crystal & space group & functional & direct contribution to the absorption coefficient at 589 nm [per μm] \\
\hline
Al$_{2}$SiTe$_{10}$ & P2$_{1}$2$_{1}$2 & ML-r²SCAN+rVV10 shifted to the HSE06 gap & 27 \\
CdMoO3F2 & No. 63 & ML-r²SCAN+U shifted to the HSE06 gap & 0 \\
Mg$_{3}$Mo$_{2}$Ge$_{4}$O$_{14}$ & P$\bar{6}$m2 & ML-r²SCAN+U shifted to the HSE06 gap & 0 \\
RhPSe & P213 & ML-r²SCAN+rVV10 shifted to the HSE06 gap & 1 \\
Ba$_{7}$RaVP$_{7}$O$_{24}$ & C2/m & ML-r²SCAN shifted to the HSE06 gap & 0 \\
TlCu(CO$_{3}$)$_{2}$ & R$\bar{3}$ & ML-r²SCAN shifted to the HSE06 gap & 8 \\
Ta$_{9}$Nb$_{6}$As$_{5}$O$_{30}$ & P$\bar{1}$ & ML-r²SCAN shifted to the HSE06 gap & 5 \\
SrCa2MgTe4 & P21/c & ML-r²SCAN+rVV10 shifted to the HSE06 gap & 0 \\